Machine-learning estimates, not calculations

When the Mg$_\text{Ga}$–Mn$_\text{In}$ pair in indium gallium zinc oxide (InGaZnO$_4$) [P2/m] (ordered alloy phase) is calculated with estimated HSE06, the complex binding energy (positive means attraction) for (Mg$_\text{Ga}$-Mn$_\text{In}$)$^{0}$ from Mg$_\text{Ga}^{-}$ + Mn$_\text{In}^{+}$ is 0.44 eV.

When Cl on C's site next to S on C's site in 4H-SiC [P63mc] is calculated with ML-HSE06, the complex binding energy (positive means attraction) for Fermi level at the conduction band minimum is 0.51 eV.

When the B$_\text{Ga}$–S$_\text{As}$ pair in gallium arsenide (GaAs) is calculated with ML-predicted HSE06, the complex binding energy (positive means attraction) for neutral pair from neutral constituents is -0.27 eV.

We ran ML-predicted HSE06 on the N$_\text{S}$–N$_\text{S}$ pair in zincblende ZnS [F$\bar{4}$3m] (remark: shallow levels aren't counted) and found that its (+/0) thermodynamic transition level above the valence band edge is 0.28 eV.

We ran ML-HSE06 on the S$_\text{O}$–Sc$_\text{Ga}$ pair in monoclinic Ga$_2$O$_3$ (remark: shallow levels aren't counted) and found that its (5+/4+) thermodynamic transition level above the valence band edge is 0.51 eV.

When Be on Ga's site next to Se on P's site in zinc-blende GaP [F-43m] is calculated with ML-estimated HSE06, the complex binding energy (positive means attraction) for Fermi level at the conduction band minimum is 0.61 eV.

We ran ML-estimated HSE06 on a pair made of interstitial Co and interstitial vanadium in rutile GeO$_2$ and found that its complex binding energy (positive means attraction) for (Co$_\text{i}$-vanadium$_\text{i}$)$^{5+}$ from Co$_\text{i}^{2+}$ + vanadium$_\text{i}^{3+}$ is -1.53 eV.

We ran ML-predicted HSE06 on Ca migration by the interstitial mechanism in ZrO2 [P42/nmc] (tetragonal, charge +2) and found that its migration barrier is 2.03 eV.

We ran ML-HSE06 on the Cu$_\text{Zn}$–Fe$_\text{Zn}$ pair in zinc oxide (ZnO) (remark: shallow levels aren't counted) and found that its (+/0) thermodynamic transition level above the valence band edge is 1.79 eV.

We ran ML-HSE06 on the Al$_\text{Hf}$–O$_\text{i}$ pair in ferroelectric orthorhombic HfO$_2$ and found that its complex binding energy (positive means attraction) for (Al$_\text{Hf}$-O$_\text{i}$)$^{-}$ from Al$_\text{Hf}^{-}$ + O$_\text{i}^{0}$ is 0.65 eV.

When the Li$_\text{Mo}$–Sr$_\text{Mo}$ pair in 2H-MoS$_2$ [P6$_3$/mmc] is calculated with surrogate HSE06, the complex binding energy (positive means attraction) for (Li$_\text{Mo}$-Sr$_\text{Mo}$)$^{3-}$ from Li$_\text{Mo}^{-}$ + Sr$_\text{Mo}^{2-}$ is 0.79 eV.

When Li on Si's site next to Lu on Si's site in alpha-quartz SiO2 [P3221] is calculated with surrogate HSE06, the complex binding energy (positive means attraction) for neutral pair from neutral constituents is 3.29 eV.

When the Li$_\text{Mg}$–C$_\text{i}$ pair in magnesium oxide (MgO) is calculated with ML-predicted HSE06 (remark: shallow levels aren't counted), the (3+/+) thermodynamic transition level above the valence band edge is 2.11 eV.

When the C$_\text{F}$–Cd$_\text{Ca}$ pair in fluorite CaF$_2$ is calculated with ML-predicted HSE06, the complex binding energy (positive means attraction) for neutral pair from neutral constituents is 1.26 eV.

When the Mn$_\text{Zn}$–Sb$_\text{Zn}$ pair in zinc telluride (ZnTe) is calculated with estimated HSE06, the complex binding energy (positive means attraction) for (Mn$_\text{Zn}$-Sb$_\text{Zn}$)$^{2-}$ from Mn$_\text{Zn}^{-}$ + Sb$_\text{Zn}^{-}$ is -0.09 eV.

When the Cr$_\text{i}$–Cu$_\text{i}$ pair in indium phosphide (InP) is calculated with surrogate HSE06 (remark: shallow levels aren't counted), the (2+/+) thermodynamic transition level above the valence band edge is 0.69 eV.

We ran ML-predicted HSE06 on Sn on In's site next to Te on O's site in bixbyite In2O3 [Ia-3] and found that its complex binding energy (positive means attraction) for (Sn$_\text{In}$-Te$_\text{O}$)$^{+}$ from Sn$_\text{In}^{+}$ + Te$_\text{O}^{0}$ is 0.07 eV.

When Se on Si's site next to interstitial K in diamond cubic Si [Fd-3m] is calculated with ML-predicted HSE06, the complex binding energy (positive means attraction) for (Se$_\text{Si}$-K$_\text{i}$)$^{2+}$ from Se$_\text{Si}^{+}$ + K$_\text{i}^{+}$ is -0.14 eV.

When the F$_\text{N}$–Be$_\text{i}$ pair in gallium nitride (GaN) is calculated with estimated HSE06 (remark: shallow levels aren't counted), the (2+/0) thermodynamic transition level above the valence band edge is 2.94 eV.

When the Si$_\text{Y}$–Te$_\text{O}$ pair in cubic Y$_2$O$_3$ is calculated with ML-HSE06 (remark: shallow levels aren't counted), the (2-/3-) thermodynamic transition level below the conduction band edge is 0.04 eV.

When Be on Al's site next to interstitial Li in wurtzite AlN [P63mc] is calculated with ML-predicted HSE06, the complex binding energy (positive means attraction) for neutral pair from neutral constituents is 5.78 eV.

We ran ML-estimated r2SCAN on vacancy-assisted diffusion of substitutional Re on Ti sites in C54 TiSi$_2$ and found that its migration barrier is 4.71 eV.

We ran estimated HSE06 on the As$_\text{N}$–Se$_\text{N}$ pair in beta-Si$_3$N$_4$ and found that its complex binding energy (positive means attraction) for (As$_\text{N}$-Se$_\text{N}$)$^{2+}$ from As$_\text{N}^{+}$ + Se$_\text{N}^{+}$ is -0.2 eV.

We ran surrogate HSE06 on the N$_\text{O}$–Y$_\text{Sc}$ pair in cubic Sc$_2$O$_3$ (remark: shallow levels aren't counted) and found that its (0/-) thermodynamic transition level above the valence band edge is 2.19 eV.

When the I$_\text{O}$–Ti$_\text{Hf}$ pair in zircon-type HfSiO$_4$ is calculated with ML-predicted HSE06, the complex binding energy (positive means attraction) for (I$_\text{O}$-Ti$_\text{Hf}$)$^{0}$ from I$_\text{O}^{+}$ + Ti$_\text{Hf}^{-}$ is 1.27 eV.

When the Na$_\text{i}$–Na$_\text{i}$ pair in C [Fd$\bar{3}$m] is calculated with ML-predicted HSE06 (remark: shallow levels aren't counted), the (2+/0) thermodynamic transition level above the valence band edge is 4.46 eV.

We ran estimated HSE06 on the Ag$_\text{Ge}$–Fe$_\text{i}$ pair in zincblende SiGe (ordered alloy phase) and found that its complex binding energy (positive means attraction) for Fermi level at the conduction band minimum is 0.63 eV.

We ran estimated HSE06 on the Y$_\text{Be}$–Cu$_\text{i}$ pair in wurtzite BeO [P6$_3$mc] and found that its complex binding energy (positive means attraction) for (Y$_\text{Be}$-Cu$_\text{i}$)$^{0}$ from Y$_\text{Be}^{+}$ + Cu$_\text{i}^{-}$ is 2.23 eV.

We ran surrogate HSE06 on the La$_\text{Hf}$–Fe$_\text{i}$ pair in hafnium zirconium oxide (HfZrO$_4$) [Pc] (ordered alloy phase) and found that its complex binding energy (positive means attraction) for (La$_\text{Hf}$-Fe$_\text{i}$)$^{3+}$ from La$_\text{Hf}^{-}$ + Fe$_\text{i}^{4+}$ is 0.98 eV.

When C on La's site next to F on O's site in hexagonal La2O3 [P-3m1] is calculated with ML-estimated HSE06, the complex binding energy (positive means attraction) for neutral pair from neutral constituents is 2.34 eV.

When interstitial Pd diffusion in tetragonal SnO (+3 charge state) is calculated with ML-estimated r2SCAN, the migration barrier is 0.98 eV.

When Hf on Si's site next to interstitial N in ZrSiO4 [I41/amd] is calculated with estimated HSE06 (remark: shallow levels aren't counted), the (2+/+) thermodynamic transition level above the valence band edge is 1.8 eV.